{"compound": "trigonal Cd4 O9 V2", "space_group": "P-3c1", "method": "ML-HSE06 hybrid DFT", "RI": 2.3}
{"compound": "tetragonal Al1 Ni2 W1", "space_group": "P4/mmm", "method": "ML-r2SCAN meta-GGA", "lightness (L*)": 76}
{"compound": "triclinic Ga1 In1 O5 Ra2", "space_group": "P1", "system": "T = 300 K", "method": "ML-r2SCAN meta-GGA", "cutoff frequency for 90% of the phonon heat transport [cm⁻¹]": 199}
{"compound": "monoclinic Co1 Ge1", "space_group": "C2/m", "system": "(31-2) facet", "method": "ML-r2SCAN meta-GGA", "isotropic surface stress f (tensile positive) [N/m]": 2.2}